Estimates for ideal, clean interfaces

Task: estimate the ML-predicted r2SCAN+rVV10 result for hexagonal La(0001) on a hexagonal Nb3S4(11-20) substrate.
Answer: W_sep 2.04 J/m^2

Task: estimate the ML-predicted r2SCAN+rVV10 result for Cmcm TaB(010) on P-3m1 SrMg2Sb2(10-11) (remark: this method failed a lab check: work of separation).
Answer: W_sep 1.91 J/m^2

Task: estimate the ML-predicted r2SCAN+rVV10 result for NaCl-type ThGe(100) on a tetragonal MnGa(001) substrate.
Answer: W_sep 2.59 J/m^2

Q: What does ML-predicted r2SCAN+rVV10 give for TiO2(100) [P4_2/mnm] on an orthorhombic ThSe2(101) substrate?
A: The W_sep is 0.69 J/m^2.

Q: What does ML-predicted r2SCAN+rVV10 give for Fm-3m KI(110) on P21/m ZrS3(001)?
A: The W_sep is 0.24 J/m^2.

Task: estimate the ML-predicted r2SCAN+rVV10 result for cubic VN(100) on a rock-salt MgO(100) substrate (remark: this method failed a lab check: work of separation).
Answer: W_sep 2.34 J/m^2

Task: estimate the ML-predicted r2SCAN+rVV10 result for orthorhombic Ni3B(001) on an α-Ta(100) substrate.
Answer: W_sep 5.77 J/m^2

Q: What does ML-predicted r2SCAN+rVV10 give for rhombohedral SrSn2As2(0001) on a hexagonal GaN(0001)B substrate (remark: this method failed a lab check: work of separation)?
A: The W_sep is 1.04 J/m^2.

Q: What does ML-predicted r2SCAN+rVV10 give for SrO(001) covered by Sn(100) (remark: this method failed a lab check: a work of adhesion's change between two substrates)?
A: The W_sep is 0.67 J/m^2.

Task: estimate the ML-predicted r2SCAN+rVV10 result for bcc Nb(110) on a rhombohedral MgPSe3(0001) substrate (remark: this method failed a lab check: work of separation).
Answer: W_sep 3.04 J/m^2

Q: What does ML-predicted r2SCAN+rVV10 give for AlB2-type YSi2(11-20) on a CaFe2O4-type SrY2O4(100) substrate (remark: this method failed a lab check: work of separation)?
A: The W_sep is 0.67 J/m^2.

Q: What does ML-predicted r2SCAN+rVV10 give for rhombohedral Sb2TeSe2(0001) on an orthorhombic RuGa2(001) substrate?
A: The W_sep is 0.97 J/m^2.

Task: estimate the ML-predicted r2SCAN+rVV10 result for InTaO4(010) covered by Pd(111) (remark: this method failed a lab check: a work of adhesion's change between two substrates).
Answer: W_sep 1.42 J/m^2

Task: estimate the ML-predicted r2SCAN+rVV10 result for Fm-3m Al(100) on Cmcm Zr3AlN(010).
Answer: W_sep 3.46 J/m^2

Task: estimate the ML-predicted r2SCAN+rVV10 result for RhSi(001) covered by TiN(001) (remark: this method has passed no lab check, and failed one on pairs that react).
Answer: W_sep 1.78 J/m^2

Task: estimate the ML-predicted r2SCAN+rVV10 result for P6/mmm YSi2(11-20) on P63/mcm Zr5Ge3(0001).
Answer: W_sep 2.73 J/m^2

Task: estimate the ML-predicted r2SCAN+rVV10 result for α-Pt2Si(112) on an orthorhombic PtSi(101) substrate.
Answer: W_sep 2.96 J/m^2

Task: estimate the ML-predicted r2SCAN+rVV10 result for rock-salt InTe(111) on a M'-GdTaO4(010) substrate (remark: this method failed a lab check: work of separation).
Answer: W_sep 0.41 J/m^2

Task: estimate the ML-predicted r2SCAN+rVV10 result for TiSi2(001) [Cmcm] on a marcasite-type OsSb2(101) substrate (remark: this method failed a lab check: work of separation).
Answer: W_sep 2.19 J/m^2

Q: What does ML-predicted r2SCAN+rVV10 give for hexagonal Pt2Si3(0001) on a tetragonal TaP(103) substrate?
A: The W_sep is 2.29 J/m^2.

Q: What does ML-predicted r2SCAN+rVV10 give for orthorhombic Fe3Al2Si4(001) on a tetragonal SrGa4(103) substrate?
A: The W_sep is 2.09 J/m^2.

Task: estimate the ML-predicted r2SCAN+rVV10 result for orthorhombic Nb2C(100) on a monoclinic BiVO4(11-1) substrate (remark: this method failed a lab check: work of separation).
Answer: W_sep 2.41 J/m^2

Task: estimate the ML-predicted r2SCAN+rVV10 result for cubic LaMg(100) on a cubic Ca(111) substrate.
Answer: W_sep 1.13 J/m^2

Q: What does ML-predicted r2SCAN+rVV10 give for bcc Cs(111) on a C40 NbGe2(0001) substrate?
A: The W_sep is 0.9 J/m^2.